# A fitted model's guesses for known or invented materials

trigonal BaAgCuF6 in P312, (2-1-12) surface, from the bulk band edges by ML-DFT-HSE06 → E_vac − E_VBM 7.46 eV
Si3N4 in R-3m, (01-15) surface, from the bulk band edges by ML-DFT-HSE06 → E_vac − E_VBM 6.83 eV